# Estimates from a network trained on simulations for known or invented materials

[ML-DFT (r2SCAN)] Sr2Si (Pnma): sub-bandgap reflectance = 0.30
[ML-r2SCAN and r2SCAN+rVV10] KPrSiSe4 (P21): sub-bandgap reflectance = 0.15
[ML-hybrid DFT (HSE06)] Mg7ZnFe8F40 (P4mm): sub-bandgap reflectance = 0.037
[ML-DFT (r2SCAN)] LaY3S6 (P21/m): sub-bandgap reflectance = 0.18
[ML-hybrid DFT (HSE06)] C26H22N6 (P-1): sub-bandgap reflectance = 0.08
[ML-r2SCAN and r2SCAN+rVV10] ordered CaSe0.8Te0.2 (Immm): sub-bandgap reflectance = 0.16
[ML-hybrid DFT (HSE06)] Ti4Ge2Pt6Se3O25 (P-1): sub-bandgap reflectance = 0.15
[ML-hybrid DFT (HSE06)] Ca3(PO4)2 (Amm2): sub-bandgap reflectance = 0.062
[ML-r2SCAN and r2SCAN+rVV10] Sc2CHF (P321): sub-bandgap reflectance = 0.23
[ML-hybrid DFT (HSE06)] BeMgSn2As4 (I-4): sub-bandgap reflectance = 0.28
[ML-hybrid DFT (HSE06)] Ca2Mg6SnP6 (R-3): sub-bandgap reflectance = 0.23
[ML-DFT (r2SCAN)] SrMgO2 (P3121): sub-bandgap reflectance = 0.08
[ML-hybrid DFT (HSE06)] ordered Nb1.8Ta0.2O5 (I-4): sub-bandgap reflectance = 0.14
[ML-hybrid DFT (HSE06)] BaAg2PbSeS3 (P1): sub-bandgap reflectance = 0.20
[ML-hybrid DFT (HSE06)] SrTiWO6 (P-31c): sub-bandgap reflectance = 0.11
[ML-DFT (r2SCAN)] Rb2PbO3 (P63/mcm): sub-bandgap reflectance = 0.12
[ML-DFT (r2SCAN)] LaY3Se6 (P21/m): sub-bandgap reflectance = 0.21
[ML-DFT (r2SCAN)] ordered Ba1.5Ca1.5Al2As4 (Pnna): sub-bandgap reflectance = 0.24
[ML-hybrid DFT (HSE06)] Si7GeC4N4O2 (P222): sub-bandgap reflectance = 0.12
[ML-hybrid DFT (HSE06)] ScSb3(AsO4)6 (P1): sub-bandgap reflectance = 0.07
[ML-DFT (r2SCAN)] Sr2HfSnO6 (Fm-3m): sub-bandgap reflectance = 0.11
[ML-hybrid DFT (HSE06)] GaAgSnGe2Pt2S6 (P3): sub-bandgap reflectance = 0.28
[ML-hybrid DFT (HSE06)] MgGaO(PO4) (C2/c): sub-bandgap reflectance = 0.07
[ML-r2SCAN and r2SCAN+rVV10] Fr2AgAuI6 (I4/mmm): sub-bandgap reflectance = 0.28